Estimates for ideal, clean interfaces

Within ML-r2SCAN+rVV10, a BaNb4O6 (001)/InAs (110) stack (remark: this method failed a lab check: work of separation) is found to have an interface separation energy of 0.67 J/m2.
Within ML-r2SCAN+rVV10, a MoN (10-11)/Ni2Ge (101) stack is found to have an interface separation energy of 3.31 J/m2.
a NbIr3 (100)/tetragonal YSi2 (101) stack was studied in ML-r2SCAN+rVV10, where its interface separation energy equals 5.04 J/m2.
a VFeSb (110)/AgCoO2 (10-10) stack was studied in ML-r2SCAN+rVV10, where its interface separation energy equals 1.87 J/m2.
a CuAl (11-2)/Ni (111) stack was studied in ML-r2SCAN+rVV10, where its interface separation energy equals 3.76 J/m2.
a Fe (110)/Sb2Se3 (100) stack was studied in ML-r2SCAN+rVV10 (remark: this method failed a lab check: work of separation), where its interface separation energy equals 2.04 J/m2.
Pmmn Cu3Al(001) on P63mc AlN(10-10) was studied in ML-r2SCAN+rVV10 (remark: this method failed a lab check: work of separation), where its interface separation energy equals 2.26 J/m2.
Within ML-r2SCAN+rVV10, a Ti2O3 (0001)/TaB2 (0001) stack is found to have an interface separation energy of 3.08 J/m2.
a Sn (101)/fcc Co (110) stack was studied in ML-r2SCAN+rVV10, where its interface separation energy equals 3.07 J/m2.
a Co2FeAl (111)/BeTe (111)B stack was studied in ML-r2SCAN+rVV10 (remark: this method failed a lab check: work of separation), where its interface separation energy equals 2.02 J/m2.
Within ML-r2SCAN+rVV10, a Sr4As2O (001)/Bi2MgO6 (100) stack is found to have an interface separation energy of 3.06 J/m2.
a Hf2Ge (101)/AuBr (001) stack was studied in ML-r2SCAN+rVV10 (remark: this method failed a lab check: work of separation), where its interface separation energy equals 1.31 J/m2.
Within ML-r2SCAN+rVV10, a Ti3Se4 (10-10)/Nb5Te4 (100) stack is found to have an interface separation energy of 1.23 J/m2.
a TiRu (110)/Ba2Bi2O5 (011) stack was studied in ML-r2SCAN+rVV10 (remark: this method failed a lab check: work of separation), where its interface separation energy equals 2.32 J/m2.
an AuSn4 (001)/Ni2B (101) stack was studied in ML-r2SCAN+rVV10, where its interface separation energy equals 2.48 J/m2.
Within ML-r2SCAN+rVV10, a Na (111)/Nb3Pt (110) stack is found to have an interface separation energy of 1.74 J/m2.